Neural-network predictions for possibly hypothetical materials

With ML-r²SCAN + spin-orbit coupling, we obtain for triclinic FrCu3SeO (space group P-1, no. 2) a k-linear conduction-band spin-splitting coefficient of 0.0000 eV Å.
With ML-r²SCAN + spin-orbit coupling, we obtain for trigonal Re4SiBr4Cl4O2 (space group P3_121, no. 152) a k-linear conduction-band spin-splitting coefficient of 0.0833 eV Å.